Formula; Space group; Case; Theory; Remark; Result
Ra2Ni4PtGe3; P-4m2; -; ML-r2SCAN; -; plasma frequency 3.79 eV
non-crystalline La0.79Bi0.16Al0.05O1.5; -; -; ML-r²SCAN+rVV10; a learned potential made the glass; Young's modulus 69 GPa
SrZr0.25Ge0.75O3/CaHf0.5Sn0.5O3 on a (001) SrTiO3 substrate; -; -; an ML model of a dielectric-dependent hybrid + spin-orbit coupling; this method failed a lab check; hole barrier from the first layer into the second 0.56 eV
a-SiO2/a-HfO2 (oxide layer: 50% Be + 50% P, 3.6×10¹⁴ cations/cm²); -; -; ML-r2SCAN; "a learned potential made the glass; this method failed a lab check; the HfO2 is largely crystalline"; threshold shift -0.133 V
crystalline Ag3ZrC4 on top of amorphous Al2O3; -; -; ML-r2SCAN; "a learned potential made the glass; this method failed a lab check"; effective work function 4.02 eV
amorphous SiO2/HfO2 with a mixed-oxide dipole layer (75% Sc, 25% Hg); -; -; ML-r2SCAN; "a learned potential made the glass; this method failed a lab check; the HfO2 is largely crystalline"; threshold shift -0.488 V
Ca11(SnN2)2N6; P42/mnm; at 300 K; ML-r2SCAN; -; isotopically pure lattice thermal conductivity 2.74 W/(m K)
TiAl on 3C-SiC(001); -; -; ML-r²SCAN with HSE06 band edges; this method failed a lab check; electron barrier 0.26 eV